Estimated by a model fitted to DFT

Ru2B3(10-10) (P6_3/mmc)/VH2(110) (Fm-3m) junction by surrogate r²SCAN+rVV10 -> work of separation 3.73 J/m²
LaRh2(100) (Fd-3m)/Nb3Au(111) (Pm-3n) junction by surrogate r²SCAN+rVV10 -> work of separation 3.99 J/m²
Au(001) on TiB(101) (FeB structure) by surrogate r²SCAN+rVV10 (remark: this method has passed no lab check, and failed one on pairs that react) -> work of separation 3.12 J/m²
ZnTiO3(10−14) (ilmenite structure) with a Ni(111) overlayer by surrogate r²SCAN+rVV10 (remark: this method failed a lab check: a work of adhesion's change between two substrates) -> work of separation 1.58 J/m²
Ti3O(10-10) (P-31c)/Ni3Si(100) (Pm-3m) junction by surrogate r²SCAN+rVV10 -> work of separation 4.77 J/m²
ZrNi3(0001) (P6_3/mmc)/Fe2O3(0001) (R-3c) junction by surrogate r²SCAN+rVV10 (remark: this method failed a lab check: work of separation) -> work of separation 3.74 J/m²
TiSi2(001) (Cmcm)/Mo3Ge(100) (Pm-3n) junction by surrogate r²SCAN+rVV10 -> work of separation 3.59 J/m²
HfB2(0001) (P6/mmm)/IrF3(01-12) (R-3c) junction by surrogate r²SCAN+rVV10 (remark: this method failed a lab check: work of separation) -> work of separation 3.82 J/m²
TiB2(0001) (P6/mmm)/6H SiC(0001)A junction by surrogate r²SCAN+rVV10 (remark: this method failed a lab check: work of separation) -> work of separation 5.45 J/m²
AgScO2(01-12) (R-3m)/SnO2(100) (P4_2/mnm) junction by surrogate r²SCAN+rVV10 -> work of separation 1.26 J/m²
I4/mcm Hf2Si(101) on Fm-3m GeTe(100) by surrogate r²SCAN+rVV10 (remark: this method failed a lab check: work of separation) -> work of separation 2.59 J/m²
MoP2(010) (Cmc2_1)/Ti(10-10) (P6_3/mmc) junction by surrogate r²SCAN+rVV10 -> work of separation 4.18 J/m²
P63/mmc Mg(0001) on Pca21 Bi2MoO6(120) by surrogate r²SCAN+rVV10 (remark: this method failed a lab check: work of separation) -> work of separation 2.03 J/m²
YSe(100) (Fm-3m)/BaZrO3(100) (Pm-3m) junction by surrogate r²SCAN+rVV10 (remark: this method failed a lab check: work of separation) -> work of separation 1.29 J/m²
VIr3(100) (Pm-3m)/LaSeF(10-14) (P6_3/mmc) junction by surrogate r²SCAN+rVV10 (remark: this method failed a lab check: work of separation) -> work of separation 2.13 J/m²
P6/mmm HfB2(10-11) on I4/mmm Na4OI2(001) by surrogate r²SCAN+rVV10 (remark: this method failed a lab check: work of separation) -> work of separation 0.72 J/m²
Ia-3 Dy2O3(110) on P-43m Cu3NbS4(110) by surrogate r²SCAN+rVV10 -> work of separation 0.97 J/m²
MoB(001) (I4_1/amd)/Ho(0001) (P6_3/mmc) junction by surrogate r²SCAN+rVV10 -> work of separation 3.7 J/m²
Hf2Ge(101) (I4/mcm)/LuS(100) (Fm-3m) junction by surrogate r²SCAN+rVV10 -> work of separation 1.7 J/m²
ZrRh3(110) (Pm-3m)/PbTiO3(100) (P4mm) junction by surrogate r²SCAN+rVV10 (remark: this method failed a lab check: work of separation) -> work of separation 2.28 J/m²
R-3m Bi(01-12) on C2/m In2Ge2O7(010) by surrogate r²SCAN+rVV10 (remark: this method failed a lab check: work of separation) -> work of separation 0.8 J/m²
P42/mnm MgH2(101) on Pnma GeS(100) by surrogate r²SCAN+rVV10 -> work of separation 0.35 J/m²
Pd2Ge(10-10) (P-62m)/ZrPtGe(001) (Pnma) junction by surrogate r²SCAN+rVV10 -> work of separation 3.06 J/m²
TaNi2(112) (I4/mmm)/Rh2P(100) (Fm-3m) junction by surrogate r²SCAN+rVV10 -> work of separation 5.3 J/m²
TiAl(001) (P4/mmm)/LaBr3(10-10) (P6_3/m) junction by surrogate r²SCAN+rVV10 (remark: this method failed a lab check: work of separation) -> work of separation 0.81 J/m²
Nb(110) (Im-3m)/BaAu2P4(001) (Fddd) junction by surrogate r²SCAN+rVV10 (remark: this method failed a lab check: work of separation) -> work of separation 3.7 J/m²
Mo2C(111) (Pbcn)/HfO2(001) (P4_2/nmc) junction by surrogate r²SCAN+rVV10 (remark: this method failed a lab check: work of separation) -> work of separation 1.9 J/m²
HfGe2(010) (Cmcm)/LaRh2(110) (Fd-3m) junction by surrogate r²SCAN+rVV10 -> work of separation 3.45 J/m²
P63/mmc Ti(10-10) on I4/mcm Mo5Si3(100) by surrogate r²SCAN+rVV10 -> work of separation 4.72 J/m²
Cu3Au(111) (Pm-3m)/Hf3Te2(001) (I4/mmm) junction by surrogate r²SCAN+rVV10 -> work of separation 0.74 J/m²
InF3(01-12) (R-3c)/SnSe(100) (Pnma) junction by surrogate r²SCAN+rVV10 -> work of separation 0.26 J/m²
K2PtS2(001) (Immm)/RuIn3(001) (P4_2/mnm) junction by surrogate r²SCAN+rVV10 -> work of separation 0.78 J/m²